ML-HSE06 gives Ba5Nb2S10 in Cmc2_1, No. 36 a predicted band gap of 1.77 eV.

ML-HSE06 predicts that Rb2Se3 in Cmc2_1, No. 36 has a predicted band gap of 1.56 eV.

ML-HSE06 predicts that Sr2AuO3 in Cmcm has a predicted band gap of 3.30 eV.

ML-HSE06 predicts that ZnMgSn2O6 in I4/mmm, No. 139 has a predicted band gap of 2.91 eV.

ML-GW (G0W0 from r2SCAN+U) gives Ba4Ge3O10 in I4/mmm, No. 139 a predicted band gap of 2.67 eV.

ML-HSE06 gives Na9CeSi4S12 in C2, No. 5 a predicted band gap of 3.50 eV.

ML-DD-r2SCANH with spin-orbit coupling gives CaMgGe2As2P2 in I2_12_12_1, No. 24 a predicted band gap of 1.57 eV.

ML-HSE06 gives Rb2HgBr in Cmcm, No. 63 a predicted band gap of 0.00 eV.

ML-HSE06 gives CaLaSi4N7 in I-42m, No. 121 a predicted band gap of 4.38 eV.

ML-HSE06 gives Sr2CuAsTe in P6_3/mmc, No. 194 a predicted band gap of 1.06 eV.

ML-HSE06 predicts that CsPO2S in P2_1/c, No. 14 has a predicted band gap of 5.63 eV.

ML-HSE06 gives RaCo2(VO4)2 in R-3, No. 148 a predicted band gap of 3.63 eV.